# Learned estimates of DFT results for known or invented materials (not first-principles results)

vacancy-ordered layered perovskite Cs3Bi2Br9, Br vacancy
functional: ML-r2SCAN+rVV10 with HSE06 band edges
remark: further charges may be stable
trap level Et − Ev (0/−): 2.71 eV

rhombohedral CaSmAlSiO6 (R3, #146), vanadium substituting for Al
functional: ML-r2SCAN with HSE06 band edges
remark: further charges may be stable; 4f levels left out
trap level Et − Ev (0/−): 4.59 eV

tetragonal Al2SiTe (I-42d, #122), Co substituting for Al
functional: ML-HSE06
remark: further charges may be stable
trap level Et − Ev (0/−): 0.61 eV

monoclinic CsRb2AlBP3 (C2/c, #15), P vacancy
functional: ML-r2SCAN with HSE06 band edges
remark: further charges may be stable
trap level Et − Ev (0/−): 2.19 eV

orthorhombic Ag2SnSe2S (Cmc2_1, #36), S vacancy
functional: ML-r2SCAN with HSE06 band edges
remark: further charges may be stable
trap level Et − Ev (0/−): 0.64 eV

PdPt2P6 (Pbcm), interstitial H
functional: ML-r2SCAN+rVV10 with HSE06 band edges
remark: further charges may be stable
trap level Et − Ev (0/−): 0.70 eV

Cu3POSe3 (Cm), As on Se's site
functional: ML-r2SCAN with HSE06 band edges
remark: further charges may be stable
trap level Et − Ev (0/−): 0.17 eV

BeCdSi2P4 (I-4), Cu on Cd's site
functional: ML-r2SCAN with HSE06 band edges
remark: further charges may be stable
trap level Et − Ev (0/−): 0.47 eV

rhombohedral Sr7Hf(FeO3)6 (R-3, #148), O vacancy
functional: ML-HSE06
remark: further charges may be stable
trap level Et − Ev (0/−): 3.44 eV

triclinic Ni17Sn2PtN2O17 (P1, #1), antisite N on the Sn sublattice
functional: ML-HSE06
remark: further charges may be stable
trap level Et − Ev (0/−): 1.03 eV

tetragonal Ga2AsSe4 (P4/nnc, #126), antisite As on the Se sublattice
functional: ML-DD-RSH-CAM
remark: further charges may be stable
trap level Et − Ev (0/−): 0.65 eV

Cs4(CN)Br3 (Aem2), Li on Br's site
functional: ML-HSE06
remark: further charges may be stable
trap level Et − Ev (0/−): 4.64 eV